A fitted model's guesses for real and hypothetical materials (not simulated directly).

When the K (110)/MgWO₄ (010) (wolframite type) interface is calculated with ML-r²SCAN+rVV10 with HSE06 band edges, the Ec − EF at the interface is 0.22 eV.
When the Cu (111)/Ca-terminated CaSnO₃ (010) (orthorhombic perovskite type) interface is calculated with ML-r²SCAN+rVV10 with HSE06 band edges, the Ec − EF at the interface is 0.78 eV.
We ran ML-r²SCAN+rVV10 with HSE06 band edges on the Mo (110)/AlN (11−20) (wurtzite type) interface and found that its Ec − EF at the interface is 2.68 eV.
When W(110) on Sn-ended SrSnO3(010) (orthorhombic perovskite structure) is calculated with ML-r²SCAN+rVV10 with HSE06 band edges, the Ec − EF at the interface is 0.32 eV.
We ran ML-r²SCAN+rVV10 with HSE06 band edges on NiAl(110) on InTaO4(010) (wolframite structure) and found that its Ec − EF at the interface is 1.46 eV.
We ran ML-r²SCAN+rVV10 with HSE06 band edges on the Ga (010)/Sb₂O₃ (100) (valentinite type) interface and found that its Ec − EF at the interface is 1.24 eV.
We ran ML-r²SCAN+rVV10 with HSE06 band edges on the Zr (0001)/MgWO₄ (010) (wolframite type) interface and found that its Ec − EF at the interface is 0.55 eV.
When Pd(001) on KCl(001) (rock salt structure) is calculated with ML-r²SCAN+rVV10 with HSE06 band edges, the Ec − EF at the interface is 2.82 eV.
When Rh(111) on LaGaO3(120) (orthorhombic perovskite structure) is calculated with ML-r²SCAN+rVV10 with HSE06 band edges, the Ec − EF at the interface is 2.77 eV.
When the Pb (001)/TiO₂ (101) (anatase structure) interface is calculated with ML-r²SCAN+rVV10 with HSE06 band edges, the Ec − EF at the interface is 0.18 eV.
We ran ML-r²SCAN+rVV10 with HSE06 band edges on the Al (111)/Y₂Si₂O₇ (110) (thortveitite type) interface and found that its Ec − EF at the interface is 1.79 eV.
We ran ML-r²SCAN+rVV10 with HSE06 band edges on the Au (111)/GeO₂ (0001) (quartz structure) interface and found that its Ec − EF at the interface is 0.77 eV.
We ran ML-r²SCAN+rVV10 with HSE06 band edges on the Al₃Sc (111)/HfO₂ (101) (tetragonal zirconia structure) interface and found that its Ec − EF at the interface is 1.87 eV.
We ran ML-r²SCAN+rVV10 with HSE06 band edges on Ni(001) on SrMoO4(001) (scheelite structure) and found that its Ec − EF at the interface is 0.96 eV.
We ran ML-r²SCAN+rVV10 with HSE06 band edges on the CoAl (110)/TiO₂ (100) (rutile structure) interface and found that its Ec − EF at the interface is 0.34 eV.
When the Sn (100)/ThO₂ (110) (fluorite type) interface is calculated with ML-r²SCAN+rVV10 with HSE06 band edges, the Ec − EF at the interface is 2.66 eV.
We ran ML-r²SCAN+rVV10 with HSE06 band edges on Ru(0001) on MgF2(100) (rutile structure) and found that its Ec − EF at the interface is 3.03 eV.
When Sb(0001) on SrO-ended SrTiO3(001) (cubic perovskite structure) is calculated with ML-r²SCAN+rVV10 with HSE06 band edges, the Ec − EF at the interface is 2.34 eV.
When the Os (0001)/Sr-terminated SrSnO₃ (010) (orthorhombic perovskite type) interface is calculated with ML-r²SCAN+rVV10 with HSE06 band edges, the Ec − EF at the interface is 0.52 eV.
We ran ML-r²SCAN+rVV10 with HSE06 band edges on the Co (0001)/CdF₂ (110) (fluorite type) interface and found that its Ec − EF at the interface is 0.65 eV.
When the K (110)/SiO₂ (0001) (quartz structure) interface is calculated with ML-r²SCAN+rVV10 with HSE06 band edges, the Ec − EF at the interface is 0.63 eV.
We ran ML-r²SCAN+rVV10 with HSE06 band edges on the Be (0001)/KTaO₃ (110) (cubic perovskite type) interface and found that its Ec − EF at the interface is -0.33 eV.
We ran ML-r²SCAN+rVV10 with HSE06 band edges on the K (110)/TiO₂ (110) (rutile structure) interface and found that its Ec − EF at the interface is 0.31 eV.
When the Sr (111)/SiO₂ (100) (rutile structure) interface is calculated with ML-r²SCAN+rVV10 with HSE06 band edges, the Ec − EF at the interface is 1.49 eV.